At the ML-r2SCAN+rVV10 level, a (20$\bar{1}$)-oriented Na$_7$Pb$_5$ surface [C2/m, no. 12] shows a WF of 2.8 eV.

According to ML-PBEsol, Li$_2$Sc$_6$P$_7$ [R$\bar{3}$m, no. 166] has a shear modulus of 49 GPa.

According to ML-r2SCAN, Mo alloyed with Al (T = 450 K) has a segregation free energy at grain boundaries (ΔF$_{seg}$) of -0.3 eV.

According to ML-r2SCAN, SbOF$_3$ [P2$_1$2$_1$2$_1$, no. 19] has an ε$_∞$ of 2.6.

According to an ML model of a dielectric-dependent hybrid with spin–orbit coupling, a BaₓPb₁₋ₓHfO₃ (x = 0.5)/PbSnO₃ heterostructure on BiAl₀.₇₅Sc₀.₂₅O₃(001) (remark: this method failed a lab check) has a conduction-band offset (second layer minus the first layer) of -0.8 eV.

According to ML-r2SCAN, MgGa$_3$SnP$_5$ [Cm, no. 8] has an average lattice thermal conductivity κ$_L$ at 300 K without isotope scattering (Boltzmann transport equation, r2SCAN) of 33 W m-1 K-1.

At the ML-RPBE level, a (0001)-oriented TiTa$_3$S$_6$ surface [P6$_3$22, no. 182] shows a ΔE_CO* (RPBE) of -1.4 eV.

According to ML-r2SCAN, the (100) surface of Rb6ZrBi2P6O23 [Pnma] (from the bulk band edges) has a valence band maximum below the vacuum level of 6.1 eV.

According to an ML model of a dielectric-dependent hybrid with spin–orbit coupling, the CaHf$_x$Sn$_{1-x}$O$_3$ (x = 0.75)–CaSnO$_3$ heterointerface on a (001) PrScO$_3$ substrate (remark: this method failed a lab check) has a conduction-band offset (second layer minus the first layer) of -2.2 eV.

According to ML-r2SCAN, B and P on each other's sites in K3BP2 [P4/mbm] (charge: 0) has a formation energy of a close antisite pair of 3.2 eV.

At the ML-r2SCAN level, Pt$_3$CrO$_8$ [P6$_3$mc, no. 186] (remark: without LO-TO splitting) shows a maximum zone-center phonon frequency (no LO-TO splitting) of 679 cm⁻¹.

At the ML-r2SCAN+rVV10 level, Ti$_5$V$_6$Sb$_4$S$_{14}$ [C2/c, no. 15] shows a ΔE$_f$ of -1.2 eV atom⁻¹.

At the ML-r2SCAN+rVV10 level, K$_2$Ag$_2$P$_2$Se$_6$ [C2/m, no. 12] (remark: without LO-TO splitting) shows a maximum zone-center phonon frequency (no LO-TO splitting) of 485 cm⁻¹.

At the ML-r2SCAN+rVV10 level, orthorhombic LaBO$_3$(100) on a tetragonal Ag$_4$SiO$_4$(111) substrate (remark: this method failed a lab check) shows an ideal work of separation (W$_{sep}$) of 1.2 J/m2.

According to ML-HSEsol, CdZn$_{15}$Hg$_{16}$Te$_{32}$ [I$\bar{4}$m2, no. 119] has a predicted E$_{gap}$ of 0.9 eV.

At the ML-r2SCAN level, Ir alloyed with Pt (T = 900 K) shows a segregation free energy at grain boundaries (ΔF$_{seg}$) of -0.3 eV.

According to ML-r2SCAN+rVV10, a (01$\bar{1}$2)-oriented Ca$_3$Ho$_4$O$_9$ surface [R$\bar{3}$, no. 148] has a specific surface energy of 1.3 J/m2.

According to ML-r2SCAN+rVV10 with HSE06 band edges, the As(0001)/MoSi$_2$N$_4$ monolayer junction (remark: this method failed a lab check) has an E$_c$ − E$_F$ at the interface of 0.9 eV.

According to ML-LDA, a (201)-oriented Ti$_6$IrHf surface [Pm$\bar{3}$, no. 200] has a specific surface energy of 2.3 J/m2.

At the ML-r2SCAN level, Cu2GaBSe4 [I-4] shows a hole effective mass m$_h$* of 0.7 m_0.

At the ML-r2SCAN level, MgCdSeS [Pmc2$_1$, no. 26] shows an ε$_∞$ of 4.8.

At the ML-r2SCAN level, Mg$_2$MoO$_4$ [Pbam, no. 55] shows a hole effective mass m$_h$* of 4 m_0.

At the ML-r2SCAN+rVV10 level, pyrochlore Bi$_2$Ru$_2$O$_7$(111) on a trigonal BaZnO$_2$(0001) substrate, coincidence cell 2 (remark: this method failed a lab check) shows an ideal work of separation (W$_{sep}$) of 1.7 J/m2.

According to ML-r2SCAN, a (001)-oriented ammonium chloride surface [P4/nmm, no. 129] has a valence band maximum below the vacuum level of 7.0 eV.

At the ML-r2SCAN with HSE06's shift level, melt-quenched amorphous BiAsSe (atomic ratio Bi:As:Se = 9:5:86) (remark: a learned potential made the glass; this method failed a lab check) shows a predicted E$_{Tauc}$ of 1.3 eV.

According to ML-r2SCAN, LaCu3O6 [P321] (at 300 K) has a lattice thermal conductivity κ$_{pure}$ of isotopically pure material of 7 W m-1 K-1.

According to ML-r2SCAN+rVV10, amorphous Ga51Hf40Ba9 oxynitride with 10% N (remark: a learned potential made the glass) has a material density of 7.0 g/cc.

At the ML-HSE06 level, TiV$_2$O$_5$ [P$\bar{1}$, no. 2] shows an ε$_∞$ of 5.7.

According to ML-r2SCAN, TlGdW2O8 [C2] has a ΔE$_f$ of -2.6 eV atom⁻¹.

According to ML-r2SCAN+rVV10, hexagonal Ru(10$\bar{1}$0) on an orthorhombic AlInN$_2$(010) [wurtzite (10-10)] substrate (remark: this method failed a lab check) has an ideal work of separation (W$_{sep}$) of 2.9 J/m2.

According to ML-r2SCAN, amorphous Fe58Ga27B15 (remark: a learned potential made the glass; the modulus is about 15% above a fully relaxed glass's) has a Young's modulus E of 130 GPa.

At the ML-r2SCAN level, Sr$_2$Cu$_4$Ga$_3$Ge [P$\bar{4}$m2, no. 115] shows a bulk modulus B of 72 GPa.